Values estimated by a neural network for known or invented materials:

ML-r2SCAN with HSE06's shift predicts that a-Ge₃₈S₅₄Se₈ (remark: a learned potential made the glass; this method failed a lab check) has an estimated band gap energy by the Tauc method of 1.92 eV. ML-r2SCAN+rVV10 with HSE06 band edges gives monolayer GaSe contacted by Ta(110) (remark: this method failed a lab check) a Schottky barrier height for electrons of 1.61 eV. ML-hybrid DFT (HSE06) predicts that the (11-1) surface of BeZn2Ag12Te3O12 [C2/c] (from the bulk band edges) has a valence band maximum below the vacuum level of 5.76 eV. ML-HSE06+SOC gives an InAlN (In content 25%)/AlGaN (Al content 68.75%) heterostructure, (0001) orientation, at the in-plane lattice constant of ZnO (remark: this method failed a lab check) a valence band lineup (In₀.₂₅Al₀.₇₅N measured from Al₀.₆₈₇₅Ga₀.₃₁₂₅N) of 0.07 eV. ML-DFT (r2SCAN) gives Cd/amorphous HfO₂ (remark: a learned potential made the glass; this method failed a lab check) an eWF of 3.83 eV. ML-DFT (r2SCAN) predicts that Fe₃Mg/amorphous ZrO₂ (remark: a learned potential made the glass; this method failed a lab check) has an eWF of 3.64 eV. ML-r2SCAN+rVV10 with HSE06 band edges predicts that a Clᵢ center in AlBa₃Sb₃ [Cmce, no. 64] (in the growth regime where the defect forms most readily) (remark: further charges may be stable) has a defect formation enthalpy with the Fermi energy at midgap of 1.75 eV. an ML model of the study of a defect (r2SCAN, against HSE06's band edges, with one trapped carrier's self-interaction removed) gives V on W's site in WO3 [Pbcm] (remark: further charges may be stable) a defect formation energy E_f (E_F at midgap, most favorable chemical potentials) of 1.23 eV.